Machine-learning estimates, not calculations

According to ML-r²SCAN+rVV10, Pm-3m YPd3(100) on Pnma Ir2Si(001) has a work of separation W_sep of 3.73 J/m².

According to ML-r²SCAN+rVV10, TiTc(110) deposited on PdCu3(110) has a work of separation W_sep of 3.86 J/m².

At the ML-r²SCAN+rVV10 level, LiTl(100) deposited on Ba2SnO4(001) (remark: this method failed a lab check: work of separation) shows a work of separation W_sep of 0.99 J/m².

According to ML-r²SCAN+rVV10, TaC(100) deposited on Cu2ZnSiS4(110) (remark: this method failed a lab check: work of separation) has a work of separation W_sep of 0.76 J/m².

According to ML-r²SCAN+rVV10, Fm-3m YB12(110) on Im-3m Cs(110) has a work of separation W_sep of 1.15 J/m².

According to ML-r²SCAN+rVV10, R-3c LaAlO3(01-12) on Fm-3m CeO2(110) has a work of separation W_sep of 1.31 J/m².

At the ML-r²SCAN+rVV10 level, LaCu2(0001) deposited on CoSi2(110) shows a work of separation W_sep of 2.96 J/m².

According to ML-r²SCAN+rVV10, the Pd(001)/X1 oxyorthosilicate-type La2SiO5(−101) interface (remark: this method failed a lab check: a work of adhesion's change between two substrates) has a work of separation W_sep of 1.17 J/m².

At the ML-r²SCAN+rVV10 level, R-3m Ti8C5(0001) on P4/mmm FeNi(001) shows a work of separation W_sep of 4.98 J/m².

At the ML-r²SCAN+rVV10 level, the Ti(0001)/Ti-ended orthorhombic perovskite-type CaTiO3(010) interface (remark: this method failed a lab check: a work of adhesion's change between two substrates) shows a work of separation W_sep of 3.13 J/m².

According to ML-r²SCAN+rVV10, Cmce Ga(001) on Fm-3m Pd(100) has a work of separation W_sep of 4.14 J/m².

According to ML-r²SCAN+rVV10, Fm-3m Co2MnSi(110) on Pnnm RuSb2(110) (remark: this method failed a lab check: work of separation) has a work of separation W_sep of 2 J/m².

At the ML-r²SCAN+rVV10 level, P63/mmc Nb2AlC(10-10) on P63/mmc Ti2AlN(10-10) shows a work of separation W_sep of 4.5 J/m².

At the ML-r²SCAN+rVV10 level, I-42d ZnSiAs2(110) on Fm-3m Na2O(110) shows a work of separation W_sep of 1.65 J/m².

At the ML-r²SCAN+rVV10 level, LaPt2(110) deposited on Ni(110) shows a work of separation W_sep of 3.36 J/m².

According to ML-r²SCAN+rVV10, PtSi(011) deposited on Ag2SO4(001) (remark: this method failed a lab check: work of separation) has a work of separation W_sep of 1.67 J/m².